Estimates for ideal, clean interfaces

Ru(0001)–SiC(11−20) (4H type) interface / ML-predicted r2SCAN+rVV10 (remark: this method failed its lab check) / work of separation: 4.1 J/m²
cubic Ba3SnO(110)/hexagonal NbB2(0001) interface / ML-predicted r2SCAN+rVV10 / work of separation: 1.5 J/m²
monoclinic CuAl(001)/cubic Fe(111) interface / ML-predicted r2SCAN+rVV10 / work of separation: 3.5 J/m²
tetragonal Ta2B(101)/orthorhombic CaTi2O4(010) interface / ML-predicted r2SCAN+rVV10 / work of separation: 3.1 J/m²
P4/mmm MnIr(101) on Im-3m Ta(110) / ML-predicted r2SCAN+rVV10 / work of separation: 4.8 J/m²
CaF2-type NiSi2(111)/cubic V3Ge(111) interface / ML-predicted r2SCAN+rVV10 / work of separation: 4.1 J/m²
cubic K2Pt(110)/columbite-type CaNb2O6(010) interface / ML-predicted r2SCAN+rVV10 / work of separation: 1 J/m²
tetragonal TiAl3(112)/orthorhombic RbO(011) interface / ML-predicted r2SCAN+rVV10 (remark: this method failed a lab check: work of separation) / work of separation: 0.4 J/m²
orthorhombic Nb2C(011)/B2 YbIn(110) interface / ML-predicted r2SCAN+rVV10 / work of separation: 2.4 J/m²
orthorhombic Ag3AsS4(110)/tetragonal BaTe2(112) interface / ML-predicted r2SCAN+rVV10 / work of separation: 0.6 J/m²
cubic Laves phase PrMg2(111)/hexagonal Ru(0001) interface / ML-predicted r2SCAN+rVV10 / work of separation: 3.6 J/m²
cubic TaIr3(111)/L12 TmIn3(111) interface / ML-predicted r2SCAN+rVV10 / work of separation: 3.4 J/m²
A15 W(100)/orthorhombic ScAlN2(010) [wurtzite (10-10)] interface / ML-predicted r2SCAN+rVV10 (remark: this method failed a lab check: work of separation) / work of separation: 3.5 J/m²
hexagonal Re(0001)/rhombohedral As(0001) interface / ML-predicted r2SCAN+rVV10 / work of separation: 2 J/m²
TaN(10-10) [P-62m]/orthorhombic SrH2(011) interface / ML-predicted r2SCAN+rVV10 (remark: this method failed a lab check: work of separation) / work of separation: 2 J/m²
bcc Cs(110)/cubic YbHg(100) interface / ML-predicted r2SCAN+rVV10 / work of separation: 0.8 J/m²
orthorhombic YGe(111)/bct In(101) interface / ML-predicted r2SCAN+rVV10 / work of separation: 1.3 J/m²
PuBr3-type DyCl3(001)/cubic SrTiO3(100) interface / ML-predicted r2SCAN+rVV10 / work of separation: 0.4 J/m²
orthorhombic Y3Ge5(010)/tetragonal HfH2(101) interface / ML-predicted r2SCAN+rVV10 / work of separation: 1.8 J/m²
MgCu2-type HfMo2(111)/α-V3S(101) interface / ML-predicted r2SCAN+rVV10 / work of separation: 4.6 J/m²
hexagonal PdTe(10-11)/hexagonal GaS(0001) interface / ML-predicted r2SCAN+rVV10 (remark: this method failed a lab check: work of separation) / work of separation: 0.3 J/m²
B2 TmTl(111)/ilmenite-type CaSnO3(0001) interface / ML-predicted r2SCAN+rVV10 (remark: this method failed a lab check: work of separation) / work of separation: 2 J/m²
P63/mmc AuSn(0001) on Pm-3m PrB6(111) / ML-predicted r2SCAN+rVV10 / work of separation: 1.4 J/m²
P6/mmm ThNi2(10-11) on R-3m Ba2NF(0001) / ML-predicted r2SCAN+rVV10 (remark: this method failed a lab check: work of separation) / work of separation: 1.1 J/m²
P63/mmc AgAlO2(10-10) on Pm-3m CsAu(110) / ML-predicted r2SCAN+rVV10 / work of separation: 0.6 J/m²
3C-Ag(100)/monoclinic Gd3BiO3(100) interface / ML-predicted r2SCAN+rVV10 (remark: this method failed a lab check: work of separation) / work of separation: 1.2 J/m²
orthorhombic Ru5Si3(010)/PbFCl-type LaSF(101) interface / ML-predicted r2SCAN+rVV10 (remark: this method failed a lab check: work of separation) / work of separation: 1.6 J/m²
monoclinic Ta2Te3(20-1)/L12 Ni3Si(100) interface / ML-predicted r2SCAN+rVV10 / work of separation: 1.7 J/m²
Pm-3m CoGa(111) on R32 Ni3Se2(10-11) / ML-predicted r2SCAN+rVV10 / work of separation: 2.1 J/m²
P63/mmc V2AlC(10-10) on P3121 Te(10-10) / ML-predicted r2SCAN+rVV10 (remark: this method failed a lab check: work of separation) / work of separation: 1.4 J/m²
P-3m1 Ag2F(01-11) on P63/mmc Tc(10-11) / ML-predicted r2SCAN+rVV10 / work of separation: 2.8 J/m²
Fm-3m TbTe(100) on Fd-3m LaNi2(111) / ML-predicted r2SCAN+rVV10 / work of separation: 1.4 J/m²